Output of a DFT surrogate for materials that may not exist (not simulated directly)

Calculations on BiCd2PaO6 (R3) with ML-DFT-r2SCAN yield a predicted band gap E<sub>g</sub> of 2.82 eV.
Calculations on GdV (P-3m1) with ML-DFT-PBEsol yield an intrinsic resistivity at 300 K of 86 μΩ cm.
Calculations on a dilute Ga solute in scandium (Im-3m) with ML-DFT-r2SCAN yield a solution energy E<sub>sol</sub> (elemental solute reference) of -1.24 eV.
With ML-r2SCAN+rVV10, we obtain for Ta<sub>3</sub>Nb<sub>2</sub>Ir<sub>3</sub>O<sub>19</sub> (P2<sub>1</sub>/c) a formation energy from the elements of -2.25 eV per atom.
With ML-DFT-r2SCAN, we obtain for Ba8Al5Zn6Au (Cmmm) a plasma frequency of 2.18 eV.
With ML-DFT-r2SCAN, we obtain for Ba<sub>6</sub>Y<sub>2</sub>Zn<sub>4</sub>GaPt (R3m) a formation energy from the elements of -0.32 eV per atom.
Calculations on a HfTe<sub>2</sub> contact to WSSe monolayer (Se side down) with ML-r2SCAN+rVV10 with HSE06 band edges (remark: this method failed a lab check) yield an E<sub>c</sub> − E<sub>F</sub> at the interface of 1.53 eV.
With ML-DFT-r2SCAN, we obtain for Ti<sub>3</sub>Ir<sub>4</sub>Ru<sub>8</sub> (Fm-3m) a predicted band gap E<sub>g</sub> of 0.00 eV.
Calculations on the TaFeCoIn (110) surface (F-43m) with ML-DFT-r2SCAN yield a surface energy per unit area of 2.07 J/m^2.
With ML-DFT-r2SCAN, we obtain for Mn<sub>5</sub>GaSe<sub>8</sub> (F-43m) a bulk elastic modulus of 64 GPa.
Calculations on amorphous Hf52Si48 oxynitride with 44% N with ML-r2SCAN+rVV10 (remark: a learned potential made the glass) yield a density of 6.70 g/cc.
Calculations on the YRhTeO<sub>6</sub> (20-21) surface (P-3) (from the bulk band edges) with ML-DFT-HSE06 yield an E<sub>vac</sub> − E<sub>VBM</sub> of 7.16 eV.